Rough figures, taken from calculations and perturbed at random

## hexagonal GaN, boron substituting for gallium next to a boron atom occupying a gallium site
approximate HSE06 results
binding energy (positive if they attract) (Fermi level at mid-gap): 0.05 eV

## 3C-SiC, Al substituting for Si directly beside P on the Si sublattice
approximate HSE06 results
stabilization energy of the pair in Al_Si(-1) + P_Si(+1) → Al_Si–P_Si(0): 0.58 eV

## hafnon, HfSiO4, Al substituting for Si paired with substitutional Ti on the Hf sublattice
approximate HSE06 results
transition level above valence band (-2/-3): 6.83 eV

## diamond, B_C + V_C complex with charge -2, unpaired electrons: 1
approximate r2SCAN results
hopping barrier for long-range diffusion (in all three dimensions): 3.99 eV

## zinc-blende CdTe, sodium replacing a cadmium atom paired with a V_Te vacancy
approximate HSE06 results
defect-pair binding energy for Na_Cd(-1) + v_Te(0) → Na_Cd–v_Te(-1): 0.75 eV

## beta-Si3N4 [P63/m], Ge on Si's site next to P on Si's site
approximate HSE06 results
remark: Ge_Si–P_Si(-5) has rearranged away from the named sites; some electrons of Ge_Si–P_Si(-5) may be the host's own; Ge_Si–P_Si(-5) may not be converged; some electrons of P_Si(-3) may be the host's own
binding energy for Ge_Si(-2) + P_Si(-3) → Ge_Si–P_Si(-5): -1.17 eV

## crystalline InGaZnO4, with Ga and Zn ordered in rows, Al on Ga's site next to N on O's site
approximate HSE06 results
Fermi-level-dependent binding energy at mid-gap: -0.13 eV

## alpha-quartz SiO2, nearest-neighbour pair of substitutional Ga on the Si site and substitutional C on the Si site
approximate HSE06 results
binding energy (positive if they attract) (between neutral defects): 0.71 eV

## wurtzite AlN, Ca_Al substitution next to Li substituting for Al
approximate HSE06 results
remark: the host may rearrange around Ca_Al–Li_Al(+2)
binding energy of the complex formed via Ca_Al(+1) + Li_Al(+1) → Ca_Al–Li_Al(+2): 0.46 eV

## monoclinic ZrO2, Hf_Zr substitution next to N substituting for O
approximate HSE06 results
binding energy of the complex formed via Hf_Zr(0) + N_O(-1) → Hf_Zr–N_O(-1): 0.27 eV

## zinc-blende GaSb, Be_Ga substitution next to a H interstitial
approximate HSE06 results
energy gain upon Be_Ga(-1) + H_i(+1) → Be_Ga–H_i(0): 0.99 eV

## β-Ga2O3, vacancy on the O sublattice immediately neighbouring Zn occupying one Ga site
approximate HSE06 results
charge-conserving binding energy for Zn_Ga(-1) + v_O(0) → Zn_Ga–v_O(-1): 0.63 eV

## zinc-blende InP, Al atom at an interstitial site in the +3 charge state
approximate r2SCAN results
migration barrier (in all three dimensions): 1.28 eV

## zinc-blende AlAs, C substituting for As paired with a V_As vacancy
approximate HSE06 results
fixed-charge binding energy for C_As(-1) + v_As(+1) → C_As–v_As(0): 0.53 eV

## monoclinic HfO2 [P21/c], first-neighbour pair formed by substitutional Ca on the Hf site and W on the Hf sublattice
approximate HSE06 results
remark: the host may rearrange around Ca_Hf–W_Hf(+3); the host may rearrange around Ca_Hf(0)
complex binding energy, Ca_Hf(0) + W_Hf(+2) + h⁺ → Ca_Hf–W_Hf(+3): 0.25 eV

## θ-Al2O3, Mg at an Al site beside substitutional Mg on the Al sublattice
approximate HSE06 results
+1/0 ionization level above the VBM: 0.28 eV